Rough figures, taken from calculations and perturbed at random.

We report the approximate DFT-r2SCAN metastable (2-/-) level relative to the valence band maximum for a pair made of an interstitial F atom and substitutional B on the C site (Fᵢ–B_C) in 4H-silicon carbide (#186) as 1.22 eV.
The predicted metastable (3-/2-) level relative to the valence band maximum for a pair made of a vacancy on the Ge sublattice and substitutional Si on the Ge site (VGe–SiGe) in alpha-quartz germania (remark: the host may rearrange around Si_Ge–v_Ge(-2); Si_Ge–v_Ge can rearrange into a lower defect), using approximate DFT-r2SCAN, is 3.95 eV.
For a pair made of an interstitial H atom and a vacancy on the N sublattice (Hᵢ–V_N) in beta-silicon nitride (remark: the host may rearrange around v_N–H_i(0)), we find the approximate DFT-r2SCAN metastable (-/0) level relative to the valence band maximum to be about 4.21 eV.
The approximate DFT-HSE06 metastable (2-/-) level relative to the valence band maximum for a pair made of a N antisite on the B site and substitutional Al on the B site (NB–AlB) in h-boron nitride (remark: some electrons of Al_B–N_B(-2) may be the host's own; the host may rearrange around Al_B–N_B(-2)) is about 5.00 eV.
